Machine-learning estimates, not calculations

| Compound | Theory | Remark | Result |
|---|---|---|---|
| NdMg₂(110)/bcc W(110) junction | ML-r²SCAN+rVV10 | - | ideal work of separation (W_sep) 3.1 J/m^2 |
| Ir(001) on Ta-terminated tungsten carbide-structured TaN(0001) | ML-r²SCAN+rVV10 | this method has passed no lab check, and failed one on pairs that react | separation work 7 J/m^2 |